Estimated by a model fitted to DFT

P4/mmm TiAl(110) on Pnma Sb2S3(101)
functional: estimated r²SCAN+rVV10
remark: this method failed a lab check: work of separation
work of separation: 1.93 J/m²

rhombohedral Sr$_{2}$NBr(10$\bar{1}$1) on a trigonal Ho$_{2}$O$_{2}$Se(01$\bar{1}$1) substrate
functional: estimated r²SCAN+rVV10
work of separation: 0.8 J/m²

Fd-3m MgCu2(100) on P-3m1 Co2AlSi2(0001)
functional: estimated r²SCAN+rVV10
work of separation: 2.7 J/m²

413 MAX phase AlTi$_{4}$N$_{3}$(0001) on a rhombohedral RbTmS$_{2}$(0001) substrate
functional: estimated r²SCAN+rVV10
remark: this method failed a lab check: work of separation
work of separation: 0.4 J/m²

Pnma YCrO3(001) on Pnnm FeP2(001)
functional: estimated r²SCAN+rVV10
work of separation: 1.95 J/m²

trigonal Ta$_{2}$C(10$\bar{1}$0) on a β-W(100) substrate
functional: estimated r²SCAN+rVV10
work of separation: 6.8 J/m²

B2 PrMg(110) on a rhombohedral Ba$_{2}$PCl(10$\bar{1}$4) substrate
functional: estimated r²SCAN+rVV10
remark: this method failed a lab check: work of separation
work of separation: 0.82 J/m²

WC-type MoP(0001) on a tetragonal CuAl$_{2}$(101) substrate
functional: estimated r²SCAN+rVV10
work of separation: 4.06 J/m²

La(111) on a corundum-structured Ga$_{2}$O$_{3}$(11$\bar{2}$0) substrate
functional: estimated r²SCAN+rVV10
remark: this method failed a lab check: a work of adhesion's change between two substrates
work of separation: 3.21 J/m²

cubic CsPbF$_{3}$(100) on a hexagonal CdS(10$\bar{1}$0) substrate
functional: estimated r²SCAN+rVV10
work of separation: 0.49 J/m²

cubic ScSe(100) on a tetragonal Sr$_{3}$Ti$_{2}$O$_{7}$(001) substrate
functional: estimated r²SCAN+rVV10
remark: this method failed a lab check: work of separation
work of separation: 1.75 J/m²

tetragonal Ti$_{5}$Se$_{4}$(100) on a cubic Ge(111) substrate
functional: estimated r²SCAN+rVV10
remark: this method failed a lab check: work of separation
work of separation: 1.03 J/m²